Q: What does ML-r2SCAN on a learned potential's paths give for O vacancy (V_{O}) diffusion in Zn2Sb2O7 (space group Fd-3m, #227) (path: the easiest)?
A: The barrier height for migration is 1.03 eV.

Task: estimate the ML-r2SCAN+rVV10 result for a-As22Ge24S54 (remark: a learned potential made the glass).
Answer: density (d) 3.20 g/cm³

Q: What does ML-r²SCAN give for Cd4CaTe5 (space group I-4, #82)?
A: The ion-clamped dielectric constant is 6.38.

Q: What does ML-HSE give for Fe2Ga2Te5 (space group P-3m1)?
A: The estimated VBM–CBM gap is 0.19 eV.

Task: estimate the ML-r²SCAN result for Cd4S3 (space group I4/mcm, #140).
Answer: estimated VBM–CBM gap 0.37 eV

Task: estimate the ML-r²SCAN result for Sb in the Ru matrix (T = 750 K).
Answer: intergranular segregation free energy -0.76 eV

Q: What does ML-r2SCAN+rVV10 give for amorphous Zr66Bi34 oxide (remark: a learned potential made the glass)?
A: The density (d) is 6.64 g/cm³.

Q: What does ML-r²SCAN give for Sn3CuCa2 (space group Cmmm, #65)?
A: The shear modulus is 26.4 GPa.